Surrogate-model predictions

surrogate r2SCAN+rVV10 run on BaAg5(0001)/MgBr2(0001) (remark: this method failed a lab check: work of separation) finished: work of separation = 0.38 J/m²
surrogate r2SCAN+rVV10 run on Sr3SnO(100)/NaNO3(10-14) (remark: this method failed a lab check: work of separation) finished: work of separation = 1.99 J/m²
surrogate r2SCAN+rVV10 run on PrPt2(110)/Ge(110) (remark: this method failed a lab check: work of separation) finished: work of separation = 2.62 J/m²
surrogate r2SCAN+rVV10 run on Pm-3m YB6(110) on R3c BiFeO3(11-20) (remark: this method failed a lab check: work of separation) finished: work of separation = 2.83 J/m²
surrogate r2SCAN+rVV10 run on Ru(10-11)/SiS2(010) (remark: this method failed a lab check: work of separation) finished: work of separation = 2.26 J/m²
surrogate r2SCAN+rVV10 run on CdTe(110)/WSe2(0001) finished: work of separation = 0.21 J/m²
surrogate r2SCAN+rVV10 run on FePd(101)/CdP2(110) (remark: this method failed a lab check: work of separation) finished: work of separation = 1.68 J/m²
surrogate r2SCAN+rVV10 run on HgPo(110)/trigonal SiO2(01-11) (remark: this method failed a lab check: work of separation) finished: work of separation = 0.63 J/m²
surrogate r2SCAN+rVV10 run on Ti2GaC(0001)/SrMnO3(111) (remark: this method failed a lab check: work of separation) finished: work of separation = 4.78 J/m²
surrogate r2SCAN+rVV10 run on V(110) on SrVO3(110) (cubic perovskite structure) (remark: this method has passed no lab check, and failed one on pairs that react) finished: work of separation = 3.08 J/m²
surrogate r2SCAN+rVV10 run on Pm-3m FeNi3(100) on F-43m YNiSb(110) (remark: this method failed a lab check: work of separation) finished: work of separation = 3.14 J/m²
surrogate r2SCAN+rVV10 run on YbHg(100)/IrGe(011) finished: work of separation = 2.95 J/m²
surrogate r2SCAN+rVV10 run on P63mc MoN(10-10) on P-6m2 NbN(10-10) finished: work of separation = 3.41 J/m²
surrogate r2SCAN+rVV10 run on Imma Zn2SnO4(001) [spinel (100)] on P42/mnm MgH2(110) finished: work of separation = 1.51 J/m²
surrogate r2SCAN+rVV10 run on I-4 ZnGa2Te4(100) on F-43m ZnTe(100) finished: work of separation = 0.68 J/m²
surrogate r2SCAN+rVV10 run on P63/mmc NiAs(10-10) on Pbca PdSe2(001) (remark: this method failed a lab check: work of separation) finished: work of separation = 0.45 J/m²
surrogate r2SCAN+rVV10 run on P63/mmc Tm(0001) on R-3m KErS2(10-11) (remark: this method failed a lab check: work of separation) finished: work of separation = 1.48 J/m²
surrogate r2SCAN+rVV10 run on TmTl(110)/hexagonal Co(0001) finished: work of separation = 3.02 J/m²
surrogate r2SCAN+rVV10 run on Fm-3m Au(111) on Pnma HfSi(001) finished: work of separation = 2.89 J/m²
surrogate r2SCAN+rVV10 run on P63/mmc Co(10-11) on Fm-3m Al(111) finished: work of separation = 4.19 J/m²
surrogate r2SCAN+rVV10 run on fcc Co(111)/YbIn(111) finished: work of separation = 2.63 J/m²
surrogate r2SCAN+rVV10 run on Bi2Ru2O7(100)/Cu(100) finished: work of separation = 1.67 J/m²
surrogate r2SCAN+rVV10 run on I-43d Y2C3(110) on P63/mmc Tc(0001) finished: work of separation = 2.71 J/m²
surrogate r2SCAN+rVV10 run on Pm-3m MgPd(111) on P-6m2 TaN(11-20) finished: work of separation = 3.06 J/m²
surrogate r2SCAN+rVV10 run on BAsO4(100)/SiC2N4(100) finished: work of separation = 1.28 J/m²
surrogate r2SCAN+rVV10 run on Ti2N(101)/Cd(0001) interface (remark: this method has passed no lab check, and failed one on pairs that react) finished: work of separation = 2.1 J/m²
surrogate r2SCAN+rVV10 run on NbPd3(112)/Ta2O5(100) (remark: this method failed a lab check: work of separation) finished: work of separation = 1.9 J/m²
surrogate r2SCAN+rVV10 run on AlN(10-10)/KO(110) finished: work of separation = 1.66 J/m²
surrogate r2SCAN+rVV10 run on P63/mmc Ta2GaC(0001) on P63/mcm Hf5Ge3(0001) finished: work of separation = 4.37 J/m²
surrogate r2SCAN+rVV10 run on Al(111) on Pb-ended PbTiO3(100) (tetragonal perovskite structure) (remark: this method failed a lab check: a work of adhesion's change between two substrates) finished: work of separation = 0.72 J/m²
surrogate r2SCAN+rVV10 run on Fm-3m ErSb(100) on P63/mcm Ta5N6(0001) finished: work of separation = 1.98 J/m²
surrogate r2SCAN+rVV10 run on I4/mmm In(001) on I4/m Nb4N5(001) finished: work of separation = 1.05 J/m²